Estimates, from a fitted model

Columns: ML-estimated volume modulus [GPa]; ML-estimated highest phonon frequency [cm-1]; ML-estimated shear modulus [GPa]; ML-estimated melting temperature T_m [K]; ML-estimated heat conductivity [W/(m K)]
Te0.98Se0.02: 19.5 150 16 680 1.54
Mn3Si5Ge2Ga2: 123 430 80 1200 9.3
PtMnO2: 187 650 68 1900 71
Ho2Zr2O7: 169 790 90 2600 1.92
Al1.002Fe0.0002Mn0.0029HO2: 152 2000 130 1400 11.2
SbO2F: 64 890 56 1200 11.1
MnFe: 136 260 80 1600 28.2
CaFe2Ga9: 86 310 53 1000 7.4
GeZn: 66 230 36 530 28.5
InHS2: 28.6 1800 15 890 3.45
TlHgCl3: 20.4 270 7.9 520 0.336
Fe(BaN)2: 52 690 23 1300 1.96
BaTlF3: 34.3 340 14 950 1.03
CdIn2Te12Ga2Hg5: 32.0 210 15 910 0.63
CaAu2S2: 56 310 17 1300 1.70
Br6Cs4Sn: 10.6 130 5.6 800 0.293
B8N: 206 1300 190 2100 45.4
cubic CaCo2 (Fd-3m, No. 227): 92 270 37 1300 20.2
Zr(VF4)2: 68 630 35 1300 2.26
Ti3Si0.94Au0.06: 128 370 73 1900 8.6
CsCr4InO8: 151 710 66 2200 3.50
LaB3Fe: 160 820 110 2000 8.5
LiMoF7: 19.1 780 16 510 1.84
CuPSe: 73 410 30 990 2.96
Mo3Sb5.81Te1.19: 112 270 61 1500 3.81
Tm3O4: 147 590 68 2700 8.5
K0.95Li0.05Cl: 18.5 180 9 960 3.64
LiNiF3: 83 560 45 1300 4.29
AlS: 31.9 480 21 1400 11.6
RhFe2: 171 260 68 1700 58
CuBiSnS: 56 280 21 810 1.11
Se3Cd7: 47.8 170 15 890 0.66